Surrogate-model predictions.

We ran ML-r2SCAN on Ni3Al on amorphous ZrO2 (remark: a learned potential made the glass) and found that its work of separation W<sub>sep</sub> without relaxation is 2.04 J m-2.

When a (2-1-13) slab of Co<sub>3</sub>NiGe<sub>4</sub> (R3) is calculated with ML-r2SCAN, the surface energy per unit area is 1.30 J m-2.